Estimated by a model fitted to DFT

Compound	System	Method	Result
SiC	Nb substituting Si and migrating via a Si vacancy carrying total charge +2, 4H	ML-estimated r2SCAN	migration enthalpy 5.58 eV
GaP	interstitial Sn atom with charge +4, zinc-blende	ML-predicted r2SCAN	activation energy for migration 1.83 eV